Formula & Symmetry & System & Theory & Remark & Result \\
\hline
rhombohedral SrSi$_3$PdRh$_2$ & R$\bar{3}$m, No. 166 & - & ML-r²SCAN & - & incompressibility 117 GPa \\
amorphous Ag21As19Si12Se48 & - & - & ML-r2SCAN+rVV10 & a learned potential made the glass & mass per unit volume 5.19 g/cm3 \\
Te8H8N2O4S2 & P21/c & - & ML-HSE & - & estimated band gap 0.94 eV \\
amorphous Sr64Ca36 oxynitride with 32% N & - & - & ML-r2SCAN with HSE06's shift & a learned potential made the glass; this method failed a lab check & estimated Tauc-plot optical bandgap 2.40 eV \\
palladium(111) coating on indium tantalate (010) & - & - & ML-r2SCAN+rVV10 & this method failed a lab check & work of separation 1.39 J/m^2 \\
Ba3MnCrReOsO12 & P-1 & - & ML-r2SCAN+U & - & incompressibility 119 GPa \\
In$_x$Ga$_{1-x}$As (x = 0.5625)/In$_{0.625}$Ga$_{0.375}$As$_{0.8125}$Sb$_{0.1875}$ heterojunction, pseudomorphic on GaAs(001) & - & - & ML-HSE06 + spin-orbit coupling & this method failed a lab check & CBO (In$_{0.625}$Ga$_{0.375}$As$_{0.8125}$Sb$_{0.1875}$ − In$_{0.5625}$Ga$_{0.4375}$As) -0.01 eV \\
SrHfN2 & P4/nmm & neutral N vacancy, N-rich & ML-GGA-PBEsol & - & E$_f$ 3.72 eV \\
triclinic SrPb$_8$Sc$_7$O$_{24}$(021) & P$\bar{1}$, No. 2 & - & ML-r²SCAN & - & specific surface energy 0.80 J/m^2 \\
TiPt$_8$/Ga$_2$AsSb(110) & - & - & ML-r2SCAN with HSE06 band edges & this method failed a lab check & electron Schottky barrier 0.17 eV \\
orthorhombic KNa$_4$LiCr$_2$F$_{12}$ & Cmc2$_1$, No. 36 & - & ML-r2SCAN+U & - & average electron effective mass 14.7 m0 \\
trigonal Bi$_2$OSeBr$_2$ & P3m1, No. 156 & - & ML-HSE & - & estimated band gap 2.02 eV \\